Machine-learning estimates for known or invented materials (not calculations).

[ML-r²SCAN+rVV10 with HSE06 band edges] Tl(0001) on Si3N4(0001) (α-silicon nitride structure): n-type Schottky barrier height = 3.87 eV
[ML-r2SCAN] Ta5Ga2C3 [Cmmm] (remark: without LO-TO splitting): ω_max(Γ) = 713 cm⁻¹
[ML-r2SCAN] La5AlSn2 [I4/mcm], (001) surface: electron work function = 3.12 eV
[an ML model of a dielectric-dependent hybrid + SOC] PbZrO3/LaxBi1−xInO3 (x = 0.5), pseudomorphic on KSbO3(001) (remark: this method failed a lab check): conduction-band offset (second layer minus the first layer) = 0.81 eV
[ML-r2SCAN] Rh7Sn4NiGa4Th4 [#129]: K0 = 137 GPa
[ML-r2SCAN] La3GeN4F [#62], (012)-oriented surface, from the bulk band edges: valence band maximum below the vacuum level = 3.54 eV
[ML-HSE06 + SOC] Si1−xGex (x = 0.71875)/In0.375Ga0.625As0.5625P0.4375, pseudomorphic on Si0.5Ge0.5(001) (remark: this method failed a lab check): valence-band offset (first layer minus the second layer) = 0.35 eV
[ML-HSE06, on the structure from r²SCAN+rVV10] ordered SbIrSe0.5S0.5 [#121]: high-frequency dielectric constant (HSE06) = 14.2
[ML-r2SCAN] AlScSr2O5 [#46]: elastic shear modulus = 69 GPa
[ML-r2SCAN] SnHf3O8 [#65]: predicted band-gap energy = 3.73 eV
[ML-r2SCAN] YCrTaO6 [P-31c]: high-frequency dielectric constant ε∞ = 5.69
[ML-r²SCAN with HSE06's shift] glassy Si0.7Al0.15Zr0.08Nb0.07Ox (remark: a learned potential made the glass; this method failed a lab check): predicted Tauc gap = 5.03 eV
[ML-r²SCAN with HSE06's shift] amorphous Si69Cu31 oxide (remark: a learned potential made the glass; this method failed a lab check): predicted Tauc gap = 4.59 eV
[ML-r²SCAN+rVV10] hexagonal InN(11-20)/zinc-blende AlSb(110) stack (remark: this method failed a lab check): work of separation (WoS) = 1.49 J/m2
[ML-r²SCANh] TiGaGdBaO6 [#216]: high-frequency dielectric constant ε∞ = 4.79
[ML-RPBE] NiZr [#221], (110)-oriented surface: CO adsorption energy (RPBE) = -1.88 eV
[ML-r2SCAN] ScZn2KS4 [#166], temperature: 300: mean κ_lat at room temperature with no phonon–isotope scattering (r2SCAN phonon BTE) = 5.7 W m⁻¹ K⁻¹
[ML-r²SCAN+rVV10] LiNO2·F2O [#14]: effective mass of electrons = 8.7 m_0
[ML-r²SCAN+U] Bi16CdCr7O48 [C2/m]: predicted band-gap energy = 0.52 eV
[ML-r²SCAN+rVV10 with HSE06 band edges] Fm-3m Pd(100) on Fm-3m SrTe(100) (remark: this method failed a lab check): n-type Schottky barrier height = 0.83 eV
[ML-r²SCAN with HSE06's shift] amorphous Te47W37Pb16 oxide (remark: a learned potential made the glass; this method failed a lab check): predicted Tauc gap = 3.73 eV
[ML-r2SCAN] glassy Ba–Ge–Se (58 at.% Ba, 17 at.% Ge and 25 at.% Se) (remark: a learned potential made the glass): εs = 19.2
[ML-r2SCAN] W3AgNb5Mg2Sr2 [#71]: Drude plasma frequency = 3.31 eV
[ML-r2SCAN] Ni3Ga2InY9S21 [#61], 300 K: isotopically pure κph = 1.23 W m⁻¹ K⁻¹
[ML-HSE06] Ta3GaIn3 [C2/m]: predicted band-gap energy = 0.00 eV
[ML-r2SCAN] Al2SeO6 [#150], 300 K: isotopically pure κph = 19.2 W m⁻¹ K⁻¹
[ML-r²SCAN+rVV10 with HSE06 band edges] monolayer WSSe (Se side down) on Mo(100) (remark: this method failed a lab check): n-type Schottky barrier height = 0.78 eV
[ML-r²SCAN+rVV10 with HSE06 band edges] P63/mmc Ru(0001) on P-3m1 SnS2(0001) (remark: this method failed a lab check): n-type Schottky barrier height = 0.65 eV
[ML-r2SCAN] RuGe [#221]: elastic shear modulus = 74 GPa
[ML-HSE06 + SOC] ZnS0.875Te0.125/In0.3125Al0.6875As0.375P0.625 on GaAs(001) (remark: this method failed a lab check): conduction-band offset (second layer minus the first layer) = 0.07 eV
[ML-r2SCAN] AgLiK4H6 [#64], 300 K: isotopically pure κph = 1.21 W m⁻¹ K⁻¹
[ML-r2SCAN] Cs2NaGdHF5 [Amm2]: effective mass of electrons = 13.2 m_0